Machine-learning estimates, not calculations

compound, functional, remark, work per unit area to separate the interface into two free surfaces [J/m^2]
BaAg5(0001)/Cu(100) junction, estimated r2SCAN+rVV10, -, 2.48
P6/mmm ThNi2(10-11) on Pm-3m LaCd(110), estimated r2SCAN+rVV10, -, 2.18
Y2C(0001)/RuAl(100) junction, estimated r2SCAN+rVV10, -, 3.99
ZrMo2(111)/Bi(0001) junction, estimated r2SCAN+rVV10, -, 2.23
Nb(110)/ThOS(001) junction, estimated r2SCAN+rVV10, this method failed a lab check: work of separation, 2.4
P6/mmm TaB2(10-11) on P63/mmc Ti3SiC2(0001), estimated r2SCAN+rVV10, -, 4.58
P6/mmm TaB2(10-12) on P63/mmc Mo2GaC(0001), estimated r2SCAN+rVV10, -, 4.46
LiTl(110)/NdCd(110) junction, estimated r2SCAN+rVV10, -, 1.46
BiCuS2(001)/Ba3Nb2O8(01-12) junction, estimated r2SCAN+rVV10, -, 0.62
CoB(210)/CaP(10-10) junction, estimated r2SCAN+rVV10, this method failed a lab check: work of separation, 2.14
Hf2S(0001)/YIr2(100) junction, estimated r2SCAN+rVV10, -, 4.54
PrMg(110)/MoO3(100) junction, estimated r2SCAN+rVV10, this method failed a lab check: work of separation, 4.08
I4/mcm Hf2Si(001) on Fm-3m TiN(100), estimated r2SCAN+rVV10, -, 3.43
Ta5Ge3(101)/Pd2Ge(11-21) junction, estimated r2SCAN+rVV10, -, 3.45
Zr5Si3(0001)/Sr2NBr(0001) junction, estimated r2SCAN+rVV10, this method failed a lab check: work of separation, 0.96
RuB2(001)/AgAlTe2(110) junction, estimated r2SCAN+rVV10, this method failed a lab check: work of separation, 1.67
HfMo2(100)/Cu2ZnSnS4(100) junction, estimated r2SCAN+rVV10, this method failed a lab check: work of separation, 3.88
Tc(0001)/LaCuO2(01-12) junction, estimated r2SCAN+rVV10, this method failed a lab check: work of separation, 1.77
MgO(100)/ZnGa2Te4(100) junction, estimated r2SCAN+rVV10, -, 0.23
Pt2Ge(10-10)/Ti5Si4(101) junction, estimated r2SCAN+rVV10, -, 4.01
Pd2B(010)/Ru2B3(10-10) junction, estimated r2SCAN+rVV10, -, 3.33
Hf5Te4(100)/Ba3SiO5(110) junction, estimated r2SCAN+rVV10, this method failed a lab check: work of separation, 1.12
Fm-3m PtSn2(111) on Pm-3m HfRu(111), estimated r2SCAN+rVV10, -, 3.78
NdCd(100)/cubic TaN(100) junction, estimated r2SCAN+rVV10, -, 2